Crystal, Functional, Electron barrier [eV]
CuPd(110) on Ca-ended CaTiO3(010) (orthorhombic perovskite structure), ML-r2SCAN+rVV10 with HSE06 band edges, 1.50
Hf(0001)/MgO(001) interface, ML-r2SCAN+rVV10 with HSE06 band edges, 2.38
Rh(111)/LaGaO3(120) interface, ML-r2SCAN+rVV10 with HSE06 band edges, 2.77
V(110)/LiNbO3(11−20) interface, ML-r2SCAN+rVV10 with HSE06 band edges, 0.71
Au(111) on Li3PO4(110) (lithiophosphate structure), ML-r2SCAN+rVV10 with HSE06 band edges, 5.44
Rh(001)/InTaO4(−111) interface, ML-r2SCAN+rVV10 with HSE06 band edges, 2.30
Sn(100)/MgWO4(−111) interface, ML-r2SCAN+rVV10 with HSE06 band edges, 0.52
Rh(111) on WO3(010) (monoclinic tungsten trioxide structure), ML-r2SCAN+rVV10 with HSE06 band edges, 0.05